Rough figures, taken from calculations and perturbed at random

4H-silicon carbide, Ge_Si–Cᵢ
functional: approximate HSE06
binding energy (positive if they attract) (Ge_Si(0) + C_i(+1) → Ge_Si–C_i(+1)): 0.05 eV

gallium arsenide, N_As–Hᵢ
functional: approximate HSE06
binding energy (positive if they attract) (between neutral defects): 1.5 eV

carbon (Fd3̄m), P_C–P_C
functional: approximate HSE06
remark: P_C–P_C(0) has rearranged away from the named sites; the host may rearrange around P_C–P_C(0)
binding energy (positive if they attract) (P_C(0) + P_C(0) → P_C–P_C(0)): 1.55 eV

monoclinic hafnium oxide (P2₁/c), Ca_Hf–Ta_Hf
functional: approximate HSE06
remark: the host may rearrange around Ca_Hf–Ta_Hf(+1); the host may rearrange around Ca_Hf(0)
binding energy (positive if they attract) (Ca_Hf(0) + Ta_Hf(+1) → Ca_Hf–Ta_Hf(+1)): 0.12 eV

silicon, C_Si–Sb_Si
functional: approximate HSE06
binding energy (positive if they attract) (C_Si(0) + Sb_Si(+1) + 2 e⁻ → C_Si–Sb_Si(-1)): 0.33 eV

CuAu-type InGaAs₂, Zn_Ga–V_As, alloy in an ordered configuration
functional: approximate HSE06
binding energy (positive if they attract) (Fermi level at the valence band's top): 0.63 eV

gallium nitride, Mn_Ga–Liᵢ
functional: approximate HSE06
binding energy (positive if they attract) (Mn_Ga(0) + Li_i(+1) → Mn_Ga–Li_i(+1)): 0.09 eV

tungstenite (tungsten disulfide) (P6₃/mmc), Re_W–V_W
functional: approximate HSE06
remark: the donor level of Re_W is probably too deep
binding energy (positive if they attract) (Re_W(0) + v_W(-2) → Re_W–v_W(-2)): 1.14 eV